These calculated values have been blurred a little, so none is exact.

Turning to a S–Li defect pair (S<sub>N</sub>–Li<sub>Ga</sub>) in α-gallium nitride, the approximate r2SCAN meta-GGA lowest energy found relative to the nearest pair (charge -1, 3.73 Å apart) amounts to 0.6 eV.
The approximate r2SCAN meta-GGA lowest energy found relative to the nearest pair (charge -1, 5.45 Å apart) for a Pt–N defect pair (Pt<sub>Si</sub>–N<sub>Si</sub>) in diamond cubic silicon (remark: N_Si–Pt_Si(-1) has rearranged away from the named sites) is about 1.9 eV.
In the case of a vacancy–N defect pair (v<sub>W</sub>–N<sub>S</sub>) in 2H-tungsten disulfide, the lowest energy found relative to the nearest pair (charge -1, 5.06 Å apart) from approximate r2SCAN meta-GGA is about -0.8 eV.
Our approximate r2SCAN meta-GGA estimate of the lowest energy found relative to the nearest pair (charge -1, 4.35 Å apart) for a Ti–N defect pair (Ti<sub>Hf</sub>–N<sub>O</sub>) in hafnon (hafnium silicate) is 1.0 eV.
For a C–Al defect pair (C<sub>N</sub>–Al<sub>Si</sub>) in beta-silicon nitride (P6<sub>3</sub>/m), we find the approximate r2SCAN meta-GGA lowest energy found relative to the nearest pair (charge -2, 3.11 Å apart) to be -0.94 eV.
The approximate r2SCAN meta-GGA lowest energy found relative to the nearest pair (charge +1, 3.22 Å apart) for a vacancy–Mg defect pair (v<sub>O</sub>–Mg<sub>Al</sub>) in alpha-alumina is 0.45 eV.
In the case of a vacancy–F defect pair (v<sub>O</sub>–F<sub>O</sub>) in anatase (titanium dioxide), the lowest energy found relative to the nearest pair (charge +3, 4.51 Å apart) from approximate r2SCAN meta-GGA is about 0.0 eV.
For Ca on Al's site next to S on N's site in wurtzite AlN (P63mc), the lowest energy found relative to the nearest pair (charge 0, 4.37 Å apart) expected from approximate r2SCAN meta-GGA is about 0.08 eV.
Within the approximate r2SCAN meta-GGA approximation, the lowest energy found relative to the nearest pair (charge -1, 4.4 Å apart) for a Si–Sc defect pair (Si<sub>C</sub>–Sc<sub>Si</sub>) in 4H-silicon carbide takes the value about -0.22 eV.
In this work, the lowest energy found relative to the nearest pair (charge -1, 4.16 Å apart) for a N–Ga defect pair (N<sub>O</sub>–Ga<sub>Al</sub>) in corundum (alumina) at the approximate r2SCAN meta-GGA level is about 0.5 eV.
The entry for a B–B defect pair (B<sub>Si</sub>–B<sub>Si</sub>) in β-silicon nitride records the approximate r2SCAN meta-GGA lowest energy found relative to the nearest pair (charge -2, 3.89 Å apart) as -0.26 eV.
As for a Sr–N defect pair (Sr<sub>Hf</sub>–N<sub>O</sub>) in monoclinic hafnium oxide (P2<sub>1</sub>/c), the lowest energy found relative to the nearest pair (charge -3, 4.45 Å apart) with approximate r2SCAN meta-GGA comes out at about -0.29 eV.
The short answer is that the approximate r2SCAN meta-GGA lowest energy found relative to the nearest pair (charge +3, 3.96 Å apart) for a vacancy–F defect pair (v<sub>O</sub>–F<sub>O</sub>) in sapphire (alumina) is -0.17 eV.
Estimated lowest energy found relative to the nearest pair (charge +2, 3.79 Å apart) for an In–F defect pair (In<sub>Zn</sub>–F<sub>O</sub>) in wurtzite zinc oxide (approximate r2SCAN meta-GGA): -0.4 eV.
With exchange and correlation described by approximate r2SCAN meta-GGA, the lowest energy found relative to the nearest pair (charge +1, 4.33 Å apart) for Ga on Ge's site next to a vacancy of O in rutile GeO2 (P42/mnm) is about 0.0 eV.
Note that the approximate r2SCAN meta-GGA lowest energy found relative to the nearest pair (charge +1, 4.77 Å apart) for a vacancy–Al defect pair (v<sub>O</sub>–Al<sub>Hf</sub>) in baddeleyite-type hafnium oxide is 0.7 eV.
